Calculated results with some random noise added

When Zr_La–Al_La in hexagonal lanthanum oxide [P-3m1] is calculated with approximate hybrid DFT (HSE06) (remark: the host may rearrange around Al_La–Zr_La(+2)), the trap level Et − Ev (2+/+) is 0.37 eV.

We ran approximate hybrid DFT (HSE06) on Cl_Te–Al_Zn in ZnTe (zinc telluride) (remark: the host may rearrange around Al_Zn–Cl_Te(0); Al_Zn–Cl_Te can rearrange into a lower defect) and found that its trap level Et − Ev (2+/0) is 0.79 eV.

We ran approximate hybrid DFT (HSE06) on Hf on Ga's site next to a vacancy of O in β-Ga2O3 [C2/m] (remark: Hf_Ga–v_O(+3) has rearranged away from the named sites) and found that its binding energy (Hf_Ga^+ + V_O^2+ -> (Hf_Ga–V_O)^3+, > 0 is attractive) is -0.84 eV.

We ran approximate hybrid DFT (HSE06) on V_N–B_N in h-boron nitride (remark: B_N–v_N(-2) has rearranged away from the named sites) and found that its binding energy (B_N^- + V_N^- -> (B_N–V_N)^2-, > 0 is attractive) is 0.91 eV.

We ran approximate hybrid DFT (HSE06) on Nb on Mo's site next to a vacancy of Mo in 2H-MoS2 [P63/mmc] (remark: Nb_Mo–v_Mo(-3) may not be converged; v_Mo(-3) may not be converged) and found that its binding energy (EF at the CBM, > 0 is attractive) is -0.79 eV.

When Si_Al–Ga_Al in alpha-alumina [R-3c] is calculated with approximate hybrid DFT (HSE06) (remark: some electrons of Ga_Al–Si_Al(-3) may be the host's own; some electrons of Ga_Al(-2) may be the host's own), the binding energy (Ga_Al^2- + Si_Al^- -> (Ga_Al–Si_Al)^3-, > 0 is attractive) is 0.21 eV.

We ran approximate hybrid DFT (HSE06) on P_N–As_N in GaN (gallium nitride) and found that its binding energy (EF at the CBM, > 0 is attractive) is 0.19 eV.

We ran approximate hybrid DFT (HSE06) on P_C–Mg_Si in 4H-silicon carbide and found that its binding energy (Mg_Si^+ + P_C^+ -> (Mg_Si–P_C)^2+, > 0 is attractive) is 0.72 eV.